Machine-learning estimates, not calculations

Q: What does ML-DFT-r2SCAN give for Fe diffusing interstitially in trisilicon tetranitride in P63/m, No. 176 (β-phase, +3 charge state)?
A: The migration barrier is 0.34 eV.

Task: estimate the ML-DFT-r2SCAN result for V(Si)-mediated Pt(Si) diffusion in titanium disilicide in Fddd, No. 70 (C54).
Answer: migration barrier 1.37 eV

Q: What does estimated DFT-r2SCAN give for V(Y)-mediated Nb(Y) diffusion in yttrium oxide fluoride in R-3m, No. 166 (rhombohedral, -2 charge state)?
A: The migration barrier is 3.29 eV.

Q: What does ML-predicted DFT-r2SCAN give for Co diffusing interstitially in germanium(IV) oxide in P42/mnm, No. 136 (rutile, +1 charge state)?
A: The migration barrier is 0.57 eV.

Task: estimate the ML-DFT-r2SCAN result for Fe migration by the interstitial mechanism in SiO2 in P3221 (α-quartz, charge 0).
Answer: migration barrier 0.29 eV

Q: What does surrogate DFT-r2SCAN give for Co migration by the interstitial mechanism in CdTe in F-43m (zinc-blende, charge +1)?
A: The migration barrier is 0.44 eV.

Q: What does ML-DFT-r2SCAN give for La diffusing interstitially in lithium metatantalate in R3c, No. 161 (rhombohedral, +3 charge state)?
A: The migration barrier is 3.28 eV.

Q: What does estimated DFT-r2SCAN give for H diffusing interstitially in gallium sesquioxide in C2/m, No. 12 (β-phase, -1 charge state)?
A: The migration barrier is 1 eV.

Task: estimate the ML-predicted DFT-r2SCAN result for N diffusing interstitially in strontium titanium trioxide in I4/mcm, No. 140 (tetragonal, -3 charge state).
Answer: migration barrier 1.62 eV

Q: What does ML-estimated DFT-r2SCAN give for V(Sc)-mediated Nb(Sc) diffusion in scandium sesquioxide in Ia-3, No. 206 (bixbyite, -1 charge state)?
A: The migration barrier is 3.34 eV.

Task: estimate the ML-estimated DFT-HSE06 result for Cu diffusing interstitially in zirconium(IV) silicate in I41/amd, No. 141 (zircon-type, neutral).
Answer: migration barrier 0.18 eV

Task: estimate the surrogate DFT-r2SCAN result for V(Ge)-mediated Te(Ge) diffusion in germanium in Fd-3m, No. 227 (diamond-cubic, +1 charge state).
Answer: migration barrier 1.32 eV

Q: What does ML-DFT-r2SCAN give for Ni diffusing interstitially in SiGe in F-43m, No. 216 (ordered zinc-blende, neutral)?
A: The migration barrier is 0.51 eV.

Task: estimate the estimated DFT-r2SCAN result for W diffusing interstitially in carborundum in F-43m, No. 216 (3C, +3 charge state).
Answer: migration barrier 2.2 eV

Task: estimate the ML-DFT-HSE06 result for Ni diffusing interstitially in titanium(IV) oxide in P42/mnm, No. 136 (rutile, neutral).
Answer: migration barrier 0.49 eV

Task: estimate the estimated DFT-r2SCAN result for V(S)-mediated As(S) diffusion in zinc monosulfide in F-43m, No. 216 (zinc-blende, -1 charge state).
Answer: migration barrier 2.54 eV

Q: What does surrogate DFT-HSE06 give for V(Te)-mediated C(Te) diffusion in zinc telluride in F-43m, No. 216 (zinc-blende, -1 charge state)?
A: The migration barrier is 2.08 eV.

Q: What does ML-DFT-HSE06 give for V(O)-mediated Br(O) diffusion in tin(IV) oxide in P42/mnm, No. 136 (rutile, +3 charge state)?
A: The migration barrier is 2.26 eV.

Task: estimate the ML-estimated DFT-r2SCAN result for Cr diffusing interstitially in indium monophosphide in F-43m, No. 216 (zinc-blende, +3 charge state).
Answer: migration barrier 1.54 eV

Task: estimate the ML-predicted DFT-r2SCAN result for Br diffusing interstitially in red copper oxide in Pn-3m, No. 224 (cuprite, +1 charge state).
Answer: migration barrier 0.41 eV

Task: estimate the ML-estimated DFT-HSE06 result for W migration by the vacancy mechanism in Al2O3 in C2/m (θ-phase, on Al's site, paired with a vacancy of Al, charge 0).
Answer: migration barrier 3.06 eV

Task: estimate the ML-predicted DFT-HSE06 result for N migration by the interstitial mechanism in BeO in P63mc (wurtzite, charge +3).
Answer: migration barrier 2.27 eV

Task: estimate the ML-estimated DFT-r2SCAN result for Re migration by the interstitial mechanism in YF3 in Pnma (orthorhombic, charge +2).
Answer: migration barrier 1.88 eV

Task: estimate the ML-predicted DFT-r2SCAN result for I diffusing interstitially in tin(II) oxide in P4/nmm, No. 129 (tetragonal, +1 charge state).
Answer: migration barrier 0.66 eV